Neural-network predictions for possibly hypothetical materials.

At the ML-r2SCAN+rVV10 level, a-Al0.51Si0.28Zr0.14Hf0.07O1.27N0.32 (remark: a learned potential made the glass) shows a formation energy of -2.81 eV/atom. At the ML-r2SCAN+rVV10 level, a-Ta2O5-TiO2 (30.5 mol% TiO2, balance Ta2O5) (remark: a learned potential made the glass) shows a formation energy of -3.07 eV/atom. At the ML-r2SCAN+rVV10 level, a-Ta2O5-TeO2-Bi2O3-SiO2 (21.7 mol% TeO2, 11.7 mol% SiO2 and 6.7 mol% Bi2O3, balance Ta2O5) (remark: a learned potential made the glass) shows a formation energy of -2.71 eV/atom. At the ML-r2SCAN+rVV10 level, amorphous Sc2O3/Nb2O5-doped TeO2 (10.1 mol% Sc2O3 and 8.3 mol% Nb2O5) (remark: a learned potential made the glass) shows a formation energy of -1.77 eV/atom.